Estimated by a model fitted to DFT

formula & theory & remark & work of separation [J/m²] \\
\hline
film of Au (100) on B₆P (101̄1) & ML-estimated r²SCAN+rVV10 & this method failed a lab check: work of separation & 2.72 \\
film of Pd₃B (001) on Ta₃N₅ (001) & ML-estimated r²SCAN+rVV10 & this method failed a lab check: work of separation & 1.96 \\
film of Mo₅Ge₃ (110) on W₅Si₃ (110) & ML-estimated r²SCAN+rVV10 & - & 5.05 \\
film of Pb (100) on SrHfO₃ (010) & ML-estimated r²SCAN+rVV10 & this method failed a lab check: work of separation & 0.61 \\